Estimates from a network trained on simulations for known or invented materials:

With ML-r2SCAN+rVV10, we obtain for BeInAsSe (space group Pmn21) a heat of formation of -0.6 eV atom⁻¹. Calculations on the (001) surface of Sr2InSbO6 (space group P21/c) (from the bulk band edges) with ML-r2SCAN meta-GGA yield an IP of 5.1 eV. With ML-r2SCAN+rVV10, we obtain for amorphous Si55Na22Mo15Al8 oxide (remark: a learned potential made the glass) a Young's modulus E of 53 GPa. With ML-r2SCAN meta-GGA, we obtain for trigonal Rh2CoFe2Al5 (space group P-3) a bulk elastic modulus of 154 GPa. With ML-r2SCAN+rVV10, we obtain for an isolated Zn impurity in hexagonal C (space group P63/mmc) an enthalpy of solution from the pure element of 7.0 eV. With ML-r2SCAN meta-GGA, we obtain for orthorhombic ZnBeSe2 (space group C2221) (at 300 K) a κL (isotopically pure) of 17 W/(m K). Calculations on non-crystalline TiGaNbS (atomic ratio Ti:Ga:Nb:S = 42:18:16:24) with ML-r2SCAN meta-GGA (remark: a learned potential made the glass) yield a static relative permittivity εr of 18. Calculations on Cmc21 Bi2GeO5(110) deposited on R-3 CaPtF6(11-20), fit 2 with ML-r2SCAN+rVV10 (remark: this method failed a lab check) yield an interface separation energy of 0.7 J m⁻². Calculations on the (111) surface of MnZn5 (space group Cmmm) with ML-r2SCAN meta-GGA yield an electron work function of 4.3 eV. With ML-r2SCAN meta-GGA, we obtain for the (10-11) facet of rhombohedral IrS3 (space group R-3c) an electron work function of 5.5 eV. Calculations on YZrCu4Si4 (space group P4/mmm) with ML-r2SCAN meta-GGA yield a plasma energy of 4.1 eV. With an ML model of the study of a defect (r2SCAN+rVV10, against HSE06's band edges), we obtain for the H_i defect in cubic BiRh4TiSc3Te3 (space group P-43m) (remark: further charges may be stable) an E_form (mid-gap Fermi level, growth conditions favoring the defect) of 1.7 eV. With ML-r2SCAN+rVV10, we obtain for bilayer NiTe3 (remark: this method failed a lab check) a separation work of 0.53 J m⁻². Calculations on non-crystalline NiTiN (atomic ratio Ni:Ti:N = 80:5:15) with ML-r2SCAN meta-GGA (remark: a learned potential made the glass) yield a formation energy relative to the pure elements of 0.0 eV atom⁻¹. With ML-r2SCAN+rVV10 with HSE06 band edges, we obtain for P21/c SrNb2O6(101) on P42/mnm SnO2(101) a VBM of SrNb2O6 relative to SnO2 of -0.3 eV. With ML-r2SCAN+rVV10, we obtain for the V_Se⁰ defect in orthorhombic WNa5SbSe8 (space group Fdd2) (Se-rich) a defect formation enthalpy ΔHf of 0.8 eV. With ML-r2SCAN meta-GGA, we obtain for non-crystalline Ge25.3Ti8O66.7 (remark: a learned potential made the glass) a predicted band gap (tail states included) of 3.5 eV. With ML-r2SCAN+rVV10, we obtain for amorphous Si35Ga16Ge8Se41 (remark: a learned potential made the glass) a density of 4.0 g/cm³. With ML-r2SCAN meta-GGA, we obtain for the (21-30) surface of TiO2 (space group P-62m) an IP of 7.7 eV. Calculations on orthorhombic InCd2AgS4 (space group Pmn21) with ML-r2SCAN meta-GGA yield a r2SCAN-calculated ε_inf of 5.8. With ML-r2SCAN meta-GGA, we obtain for Hf3Pb on amorphous Al2O3 with 7 O/nm² between them (remark: a learned potential made the glass) a work of adhesion Wad for rigid separation of 2.5 J m⁻². With ML-r2SCAN+rVV10, we obtain for Mo(110) on O-ended PtCoO2(0001) (delafossite structure) (remark: this method failed a lab check) a work of interfacial separation per unit area of 4.5 J m⁻². With ML-r2SCAN+rVV10, we obtain for triclinic C12H9N3O2S (space group P-1) a mh* of 8 m_0. With ML-r2SCAN+rVV10, we obtain for the 1L MoSe2/ZrSiS interface a work of adhesion W_adh for rigid separation of 0.3 J m⁻².